Estimated by a model fitted to DFT

compound  symmetry  system  theory  remark  result
tetragonal zirconium orthosilicate  I4₁/amd  vacancy-assisted diffusion of substitutional C on O sites, zircon-type, q=+2  estimated r2SCAN  -  migration barrier 2.33 eV
ferroelectric orthorhombic hafnia  -  O–Be complex (Oᵢ–Be_Hf)  ML-predicted HSE06  -  association energy (neutral defects, energy cost of separating the pair) 1.97 eV
hexagonal La2O3  P-3m1  Ba on La's site next to interstitial C  surrogate HSE06  shallow levels aren't counted  charge-state transition level (3+/+) referenced to the VBM 3.04 eV
Al2O3  R-3c  W migration by the vacancy mechanism, corundum, on Al's site, paired with a vacancy of Al, charge -2  ML-estimated r2SCAN  -  migration barrier 3 eV
4H-silicon carbide  P6₃mc  H–Ge complex (Hᵢ–Ge_Si)  surrogate HSE06  shallow levels aren't counted  charge-state transition level (+/-) under the CBM 1.29 eV
zinc-blende GaAs  F-43m  Ca on Ga's site next to S on As's site  estimated HSE06  -  association energy (Fermi energy at the valence band edge, energy cost of separating the pair) 0.82 eV
monoclinic gallium(III) oxide  -  F–Nb complex (Fᵢ–Nb_Ga)  ML-predicted HSE06  -  association energy ((Nb_Ga-Fᵢ)[0] from Nb_Ga[+] + Fᵢ[-], energy cost of separating the pair) 0.83 eV
aluminum nitride  -  Fe–C complex (FeAl–CAl)  ML-estimated HSE06  -  association energy ((C_Al-Fe_Al)[2+] from C_Al[+] + Fe_Al[+], energy cost of separating the pair) 0.16 eV
cubic diamond (carbon)  -  Co–P complex (Coᵢ–P_C)  ML-HSE06  -  association energy ((P_C-Coᵢ)[0] from P_C[0] + Coᵢ[0], energy cost of separating the pair) 1.89 eV
alpha-quartz SiO2  P3221  Mg on Si's site next to interstitial C  ML-estimated HSE06  shallow levels aren't counted  charge-state transition level (2-/4-) referenced to the VBM 7.11 eV
β-silicon nitride  P6₃/m  Ta–As complex (TaSi–AsN)  surrogate HSE06  -  association energy ((As_N-Ta_Si)[2-] from As_N[0] + Ta_Si[2-], energy cost of separating the pair) 1.18 eV
wurtzite GaN  P63mc  interstitial Ga next to interstitial K  ML-HSE06  -  association energy ((Gaᵢ-Kᵢ)[0] from Gaᵢ[+] + Kᵢ[+] + 2 e⁻, energy cost of separating the pair) 0.28 eV
silicon  -  interstitial Bi (Biᵢ) diffusion, q=-1  ML-estimated HSE06  -  migration barrier 1.04 eV
m-zirconium dioxide  -  Y–P complex (YZr–PO)  surrogate HSE06  shallow levels aren't counted  charge-state transition level (6+/4+) referenced to the VBM 1.57 eV
alpha-calcium fluoride  -  Cu–Y complex (Cuᵢ–Y_Ca)  surrogate HSE06  -  association energy (neutral defects, energy cost of separating the pair) 2.35 eV
zinc-blende InP  F-43m  C on P's site next to interstitial Cu  ML-predicted HSE06  -  association energy (neutral defects, energy cost of separating the pair) 1.93 eV